These calculated values have been blurred a little, so none is exact

monoclinic HfO2 in P21/c, Sc on Hf's site next to Ta on Hf's site by approximate hybrid DFT (HSE06) => binding energy (positive if they attract) (Fermi level at the conduction band's bottom) 0.04 eV